Q: What does ML-DFT (r2SCAN) give for Na3MoF6 (I4cm)?
A: The estimated SOC-corrected band gap is 2.73 eV.